Learned estimates of DFT results for possibly hypothetical materials (not first-principles results)

When a-TaOxNy (N/(N+O) = 0.39) is calculated with ML-r2SCAN+rVV10 (remark: a learned potential made the glass), the E-modulus is 135 GPa. When Ni₇₁Ti₂₀B₉ amorphous alloy is calculated with ML-r²SCAN (remark: a learned potential made the glass; the modulus is about 15% above a fully relaxed glass's), the E-modulus is 132 GPa. When a-Te₇₃Ge₂₁Se₆ is calculated with ML-r2SCAN+rVV10 (remark: a learned potential made the glass), the E-modulus is 19.0 GPa. When a-Si₀.₅₇C₀.₃₆H₀.₀₇ (density 2.130 g/cm³) is calculated with ML-r2SCAN+rVV10 (remark: a learned potential made the glass), the E-modulus is 120 GPa.